ML estimates for materials that may not exist (not calculations):

crystal & symmetry & case & functional & remark & result \\
\hline
tetragonal NiMnLaSi2 & I-4m2, No. 119 & - & ML-r2SCAN & - & plasma frequency 3.38 eV \\
orthorhombic Sr3Pb2B3O9Br & C2221, No. 20 & - & ML-r2SCAN & - & electronic permittivity 3.58 \\
tetragonal Pt7Ir & P4/mbm, No. 127 & - & ML-r2SCAN & - & plasma frequency 6.37 eV \\
junction between Ca0.5Sr0.5TiO3 and KTaO3, pseudomorphic on LaScO3(001) & - & - & an ML model of a dielectric-dependent hybrid with spin–orbit coupling & this method failed a lab check & electron barrier from the first layer into the second -0.05 eV \\
rhombohedral barium metatitanate & R3m, No. 160 & V_Ba migration, ion charge: 2, path: the easiest & ML-HSE06 on a learned potential's paths & - & migration barrier 4.25 eV \\
triclinic Rh2InCs5F15 & P1, No. 1 & - & ML-HSE06 & - & predicted band gap 2.13 eV \\
Rh with Bi in solid solution (750 K) & - & - & ML-r2SCAN & - & free energy of segregation to grain boundaries -0.92 eV \\
ZnSbO3F & Pca21 & - & ML-r²SCAN+rVV10 & - & mean electron mass 0.30 electron masses \\
junction between NaTaO3 and NaSb0.25Nb0.75O3, pseudomorphic on LaGaO3(001) & - & - & an ML model of a dielectric-dependent hybrid with spin–orbit coupling & this method failed a lab check & electron barrier from the first layer into the second -0.62 eV \\
glassy SiO2-B2O3-MgO (32.9 mol% MgO and 22 mol% B2O3, balance SiO2) & - & - & ML-r²SCAN+rVV10 & a learned potential made the glass & Young's modulus 64 GPa \\
Sr2Sn(001) covered by YOF(0001) & - & - & ML-r²SCAN+rVV10 with HSE06 band edges & - & valence offset (film less substrate) -5.54 eV \\
Cd2Ge3O8 & C2/m & (011) surface, from the bulk band edges & ML-HSE06 & - & ionization potential 8.39 eV \\